However they are worded, all statements below give machine-learned estimates of the named method's results, not calculations or measurements. Some random noise has been added.

Turning to substitutional Al sitting between the Pt3Ga film and the Si (100) surface (remark: an idealized interface), the surrogate DFT-r2SCAN bulk-to-interface segregation energy amounts to -1.87 eV.
This section concerns a substitutional Ga atom where LaZn5 (relaxed from COD 2233312) meets Ge (100) (remark: an idealized interface), whose segregation energy (energy change on moving the dopant from inside the semiconductor to its most stable interface site) in surrogate DFT-r2SCAN is -0.89 eV.
The surrogate DFT-r2SCAN number for the segregation energy of a substitutional Te atom at the Si (100) face beneath a layer of Co (remark: an idealized interface) is about -1.6 eV.
With surrogate DFT-r2SCAN, the interfacial segregation energy (energy at the preferred interface site, taking the semiconductor interior as zero) for Pt at an interstitial site at the interface of WP2 on Si (111) (remark: an idealized interface) is -1.7 eV.
Going by surrogate DFT-r2SCAN, the segregation energy (final minus initial energy as the dopant leaves the semiconductor interior for the best interface site) for MoSi2 on Ge (100) with a single Zn interstitial at the interface (remark: an idealized interface) should be -2.46 eV.
The surrogate DFT-r2SCAN segregation energy (energy change on moving the dopant from inside the semiconductor to its most stable interface site) for the vanadium interstitial at the buried interface of Ir (fcc)-covered Si (100) (remark: an idealized interface) is -2.06 eV.
According to surrogate DFT-r2SCAN, the segregation energy (dopant energy at the best interface site minus that inside the semiconductor) for the Te-on-Si substitution sitting between the Er5Si3 film and the SiGe (100) surface (remark: an idealized interface) equals about -2.43 eV.
The surrogate DFT-r2SCAN interfacial segregation energy (energy at the preferred interface site, taking the semiconductor interior as zero) for interstitial Cr at the buried interface of ScTaO4-covered SiGe (100) (remark: an idealized interface; a learned potential made the glass) is -2.1 eV.
The predicted interface segregation energy (lowest-energy interface site minus semiconductor bulk site) for the TiIr/Si (110) heterointerface hosting Al at a site normally held by Si (remark: an idealized interface), using surrogate DFT-r2SCAN, is -1.5 eV.
System: N on a host lattice site sitting between the ZrB12 (relaxed from COD 8100741) film and the Si (110) surface (remark: an idealized interface); functional: surrogate DFT-r2SCAN; bulk-to-interface segregation energy: about -2.0 eV.
The surrogate DFT-r2SCAN number for the energy of segregation (dopant at the optimal interface site minus dopant in the semiconductor) of ZrGe2 on SiGe (100) with an interstitial Ta atom at the interface (remark: an idealized interface) is -1.8 eV.
What does surrogate DFT-r2SCAN give for the energy of segregation (dopant at the optimal interface site minus dopant in the semiconductor) of Ge substituting for Si at the buried interface of K-covered Si (111) (remark: an idealized interface)? -0.5 eV.
Method: surrogate DFT-r2SCAN; property: segregation energy; structure: Zn occupying one Si site at the junction of Cu and Si (111) (remark: an idealized interface); value: -2.0 eV.
The surrogate DFT-r2SCAN value of the segregation energy (dopant energy at the best interface site minus that inside the semiconductor) for Al on the Si sublattice at the Si (100) face beneath a layer of Er2Pt (remark: an idealized interface) is about -1.38 eV.
For the dopant segregation energy (best interface site relative to the semiconductor interior, negative if the interface is preferred) of one B atom in place of a host Si atom at the interface of V3Ge on SiGe (100) (remark: an idealized interface), surrogate DFT-r2SCAN yields -0.9 eV.
If surrogate DFT-r2SCAN is used for Cr at an interstitial site at the Y3Si5/Ge (100) interface (remark: an idealized interface), the resulting interface segregation energy is -2.9 eV.
